Estimated by a model fitted to DFT

| formula | method | remark | work of separation [J m⁻²] |
|---|---|---|---|
| Ru(0001)/Mg-terminated MgB₂(0001) (aluminium diboride type) | estimated r2SCAN+rVV10 | this method has passed no lab check, and failed one on pairs that react | 3.6 |
| CuS(0001) with an Y₂C(0001) overlayer | estimated r2SCAN+rVV10 | - | 5.2 |
| MgCl₂(0001) with a CaSO₄(100) overlayer | estimated r2SCAN+rVV10 | - | 0.2 |
| Pm-3m LaPb3(100) on P-6m2 TaN(11-20) | estimated r2SCAN+rVV10 | - | 2.6 |